Crystal & Symmetry & System & Theory & Remark & Result \\
\hline
GaP$_{1-x}$Sb$_{x}$ (x = 0.8125)/GaAs grown on In$_{0.27}$Ga$_{0.73}$As(110) & - & - & ML-HSE06 with spin–orbit coupling & this method failed a lab check & CBO (GaAs − GaP$_{0.1875}$Sb$_{0.8125}$) -0.33 eV \\
Zr36Os16C18PS & Pm & - & ML-r²SCAN & - & estimated bandgap 0.00 eV \\
26.9Nb$_{2}$O$_{5}$–26.9P$_{2}$O$_{5}$–46.2SiO$_{2}$ glass (mol%) & - & - & ML-r²SCAN+rVV10 & a learned potential made the glass & mass density 3.07 g/cm³ \\
Sr$_{3}$Sn$_{2}$Te$_{7}$ & Cmcm, no. 63 & (111) surface, from the bulk band edges & ML-r²SCAN & - & ionisation energy 4.91 eV \\
monolayer ZrSe2 on PtTe2 & - & - & ML-r²SCAN+rVV10 & - & unrelaxed interfacial cleavage energy 0.28 J m⁻² \\
Hf$_{2}$Ta$_{2}$C$_{3}$ & C2/m, no. 12 & (31-1) surface & ML-RPBE & - & E$_{ads}$(O) from RPBE -2.10 eV \\
WCu3 & P222 & (100) surface & ML-r²SCAN & - & work function Φ 4.76 eV \\
K$_{4}$Li$_{2}$AsP & P-6m2, no. 187 & - & ML-r²SCAN+rVV10 & - & effective mass of electrons 0.229 mₑ \\
Ga$_{2}$AlN$_{3}$ & Imm2, no. 44 & C atom occupying a N lattice site (C$_{N}$) & ML-r²SCAN with HSE06 band edges & further charges may be stable & acceptor ionization energy (0/−1) 1.37 eV \\
KRhTe$_{2}$ & R-3m, no. 166 & - & ML-r²SCAN+rVV10 & - & effective mass of electrons 0.32 mₑ \\
Pb (001)/TaN-terminated Ta$_{2}$N (10−11) & - & - & ML-r²SCAN+rVV10 & this method failed a lab check & W$_{sep}$ 1.33 J m⁻² \\
Hg$_{2}$In$_{2}$S & R-3m, no. 166 & (01-15) surface & ML-r²SCAN+rVV10 & - & γ$_{surf}$ 0.48 J m⁻² \\